| Crystal | Space group | Theory | Effective mass of electrons [m₀] |
|---|---|---|---|
| NaTlMnBr6 | P312 | ML-r²SCAN+U+rVV10 | 0.4 |
| La3Ge6N11 | P4bm | ML-HSE06 with spin-orbit coupling where it matters | 1.1 |